A fitted model's guesses (not first-principles results):

- C8H24InPSi2 (P-1): ML-HSE predicted bandgap 5.06 eV
- Zn2Si2AsP3 (C2): ML-HSE predicted bandgap 1.88 eV
- Mg5V3O8 (#166): ML-HSE predicted bandgap 3.12 eV
- MoSiSe2S2 (P3m1): ML-HSE predicted bandgap 0.99 eV
- AlV2Se4 (#2): ML-HSE predicted bandgap 0.72 eV
- TlNiInF6 (#149): ML-HSE predicted bandgap 5.15 eV
- Ba3MgTe2S3 (#189): ML-HSE predicted bandgap 0.57 eV
- CdAu2SnSe3S (Cm): ML-HSE predicted bandgap 0.89 eV
- FrSnInAs2 (#15): ML-HSE predicted bandgap 0.82 eV
- Mg5CN2 (#119): ML-HSE predicted bandgap 1.54 eV
- Na2PdSb (#63): ML-HSE predicted bandgap 0.00 eV
- NaLi2Ga3Sb2Te2Br2 (P3m1): ML-HSE predicted bandgap 1.14 eV
- ZnCo2AgBiS6 (#3): ML-HSE predicted bandgap 1.01 eV
- Tl6HgBr8 (#225): ML-HSE predicted bandgap 2.26 eV
- Ir2CO6 (I41/amd): ML-DD-RSH-CAM with spin-orbit coupling predicted bandgap 1.94 eV
- C11H16O3 (#27): ML-HSE predicted bandgap 5.14 eV
- Pu4BrClF8 (#166): ML-HSE predicted bandgap 0.85 eV
- Mg6NpSc6Ni2O19 (#2): ML-HSE predicted bandgap 3.66 eV
- CsThS3 (#12): ML-HSE predicted bandgap 2.83 eV
- La3GaSe6 (#36): ML-DD-r2SCANH with spin-orbit coupling predicted bandgap 2.80 eV
- La4Sc3Fe9Co2O26 (#2): ML-HSE predicted bandgap 2.64 eV
- K2Hg2ZnSnSb4 (Pmn21): ML-HSE predicted bandgap 0.00 eV
- Ge3Te5F2 (P21): ML-HSE06+D3 predicted bandgap 1.24 eV
- GaTeBr (Pbca): ML-HSE06+D3 predicted bandgap 2.89 eV